Compound; Symmetry; Case; Theory; Remark; Ionization energy [eV]
CaSnS2(10-17) surface; R-3m; -; ML-RPBE; -; 4.4
BaSrTi2As4O16(100) surface; C2/m; -; ML-r2SCAN meta-GGA; -; 7.8
Ca3Sc4Te3Se6(102) surface; Pnma; -; ML-r2SCAN meta-GGA; -; 5.1
K2Li4Ge4Br5Cl9(40-1) surface; C2/m; -; ML-r²SCAN+rVV10; -; 6.1
PbCa2F6; P321; (10-10) surface; ML-r2SCAN meta-GGA; -; 7.2
SrNa2SiS4; I222; (100) surface; ML-r²SCAN+rVV10; -; 6.0
Ca2SnTe6As6(11-20) surface; P6_3/mmc; -; ML-r²SCAN+rVV10; -; 4.7
Li2CaBr4(100) surface; C2/m; -; ML-r²SCAN+rVV10; -; 7.6
CsAg2As(011) surface; Pmmn; -; ML-r²SCAN+rVV10; -; 3.4
LaDy3Al4O12(110) surface; P4mm; -; ML-r2SCAN meta-GGA; 4f levels left out; 6.3
Na6Si2SnO9(011) surface; Pm; -; ML-DFT (PBEsol); -; 4.7
Rb2HfSe3; Fmmm; (111) surface; ML-r²SCAN+rVV10; -; 4.3
Bi5PS6; C2/m; (20-1) surface; ML-r2SCAN meta-GGA; -; 5.2
K2SrTe2(10-11) surface; R-3m; -; ML-r2SCAN meta-GGA; -; 3.7
La2W4O15(101) surface; P-1; -; ML-r2SCAN meta-GGA; -; 7.7
Ba2SrGeO5(103) surface; I4/mcm; -; ML-r2SCAN meta-GGA; -; 3.1
C19H13N(100) surface; C2/c; -; ML-r²SCAN+rVV10; -; 4.7
P2Cr3O12(001) surface; P2_1/c; -; ML-r²SCAN+rVV10; -; 8.0
NaPb2IO6; Fm-3m; (111) surface; ML-r2SCAN meta-GGA; -; 5.1
CaZn2Sn3I12F6(111) surface; Pbcm; -; ML-r²SCAN+rVV10; -; 6.5
InAsSe3(100) surface; Pnma; -; ML-r2SCAN meta-GGA; -; 5.6
Na4MgWO6(10-1) surface; C2; -; ML-r²SCAN+rVV10; -; 4.7
ZnHgO2(100) surface; Pmn2_1; -; ML-r2SCAN meta-GGA; -; 5.7
Ga3Te2S(111) surface; Cmcm; -; ML-r2SCAN meta-GGA; -; 5.4